Within ML-r²SCAN, Cd1 Cs3 H5 [I4/mcm, #140] is found to have a total (electronic + ionic) dielectric constant of 9.
Be1 Cu3 Nb3 S16 Ti1 [Cm, #8] was studied in ML-r²SCAN, where its total (electronic + ionic) dielectric constant equals 10.
Within ML-HSE, Sn3TiNb4O12N4 [P1] is found to have a total (electronic + ionic) dielectric constant of 31.
Within ML-r²SCAN, Cs6 Se8 Ta1 V1 [Pnma, #62] is found to have a total (electronic + ionic) dielectric constant of 8.
Ag1 Ge1 O5 Sb1 [C2/c, #15] was studied in ML-r²SCAN, where its total (electronic + ionic) dielectric constant equals 10.
Sn15CH64 [P1] was studied in ML-r²SCAN, where its total (electronic + ionic) dielectric constant equals 5.4.
Within ML-r²SCAN, Ca1 O4 S1 [Cmce, #64] is found to have a total (electronic + ionic) dielectric constant of 7.
Within ML-r2SCAN+U and HSE06, C3H7CoNO7 [P2_12_12_1, #19] is found to have a total (electronic + ionic) dielectric constant of 4.7.
Within ML-r²SCAN, Ag4 F1 Ga3 Ge3 O12 [R3m, #160] is found to have a total (electronic + ionic) dielectric constant of 7.
Within ML-r2SCAN and r2SCAN+rVV10, As2 Li2 Mo1 S2 Si1 [P1, #1] is found to have a total (electronic + ionic) dielectric constant of 13.
Na3Ce2(BO3)3 [Amm2] was studied in ML-r²SCAN, where its total (electronic + ionic) dielectric constant equals 12.
Co3 Cr6 O16 Se3 [P1, #1] was studied in ML-r2SCAN+U, with HSE06's ε∞, where its total (electronic + ionic) dielectric constant equals 9.
Within ML-r2SCAN+U, Mo1 Ni3 O6 [Cmc2_1, #36] is found to have a total (electronic + ionic) dielectric constant of 10.
Bi2 Br1 Dy1 O4 [P4/mmm, #123] was studied in ML-r²SCAN, where its total (electronic + ionic) dielectric constant equals 24.
Be2 Cd3 O7 Se1 Y2 [P-3m1, #164] was studied in ML-r²SCAN, where its total (electronic + ionic) dielectric constant equals 15.
Al1 Ca2 Co1 Cr2 O8 [P2_1/c, #14] was studied in ML-r²SCAN, where its total (electronic + ionic) dielectric constant equals 13.
Within ML-HSEsol, Br7 Ga1 Se1 [Pc, #7] is found to have a total (electronic + ionic) dielectric constant of 6.4.
FeAl2SnO6 [P1] was studied in ML-r2SCAN+U+rVV10 and HSE06, where its total (electronic + ionic) dielectric constant equals 11.
K2 Pd1 S12 Si5 [C2/m, #12] was studied in ML-r²SCAN, where its total (electronic + ionic) dielectric constant equals 7.
As3 Cs2 Er2 O14 P1 [P-1, #2] was studied in ML-r²SCAN, where its total (electronic + ionic) dielectric constant equals 8.
Fr7Zn2H7S10 [P1] was studied in ML-r²SCAN, where its total (electronic + ionic) dielectric constant equals 8.
O19 Sc2 Ti8 [P-4m2, #115] was studied in ML-r²SCAN, where its total (electronic + ionic) dielectric constant equals 40.
Within ML-r2SCAN+U and HSE06, perovskite Mn2FeSbO6 is found to have a total (electronic + ionic) dielectric constant of 26.
NaTaZnTcO6 [P-1] was studied in ML-r²SCAN, where its total (electronic + ionic) dielectric constant equals 26.